Machine-learning estimates, not calculations

Task: estimate the estimated HSE06 result for the nearest-neighbour pair of the Co interstitial and one Nb atom in place of a host Al atom in alpha-Al2O3 (R-3c).
Answer: binding energy associated with Nb_Al(-2) + Co_i(-1) → Nb_Al–Co_i(-3) 1.26 eV

Task: estimate the estimated HSE06 result for a vacancy left by a missing O atom and a single Fe atom replacing Hf side by side in polar orthorhombic HfO2.
Answer: binding energy for Fe_Hf(-1) + v_O(+2) → Fe_Hf–v_O(+1) 0.92 eV